# ML estimates for known or invented materials (not first-principles results)

compound & symmetry & functional & result \\
\hline
intermetallic CuAg4 & C2/m & ML-r²SCAN & highest plasma frequency 8.88 eV \\
Fr3Rb11Li2ThS10 & P1 & ML-r2SCAN+rVV10 shifted to the HSE06 gap & onset of direct absorption at 1 per μm 3.28 eV \\